ML-r²SCAN gives Hg₇Zn₈SnS₁₆ (P1, No. 1) an electron effective mass m* of 0.177 m_e.
ML-r²SCAN with HSE06 band edges predicts that a Eu-on-Sc substitution in scandium aluminate (Pnma, no. 62) (remark: further charges may be stable) has a trap level E_t − E_v (+1/0) of 1.03 eV.
ML-r²SCAN, averaged at 300 K, over all directions gives Li₂BaGeSe₄ (I4̄2m, No. 121) an average hole effective mass of 0.83 m_e.
ML-r²SCAN+rVV10 predicts that monolayer GeSe on Co(0001) has an unrelaxed work of adhesion of 2.50 J/m².
ML-r²SCAN predicts that SrCaPd2Zn2 (P-3m1) has a heat of formation of -0.59 eV atom⁻¹.
ML-r²SCAN gives Ra₂CaAu₂Al₂O₅ (I2₁2₁2₁, No. 24) (temperature: 300) a κ_L (avg., isotopically pure, 300 K, r2SCAN-BTE) of 0.95 W/mK.
ML-r²SCAN predicts that an amorphous SiO₂/HfO₂ gate stack with 75% Sm–25% Mg oxide dipole layer (remark: a learned potential made the glass; this method failed a lab check; the HfO2 is largely crystalline) has a threshold voltage shift of -0.477 V.
ML-r²SCAN, quasi-harmonic to first order gives LaScO2Se (Cmcm) a r2SCAN-calculated average linear thermal expansivity at room temperature of 9.9 10⁻⁶/K.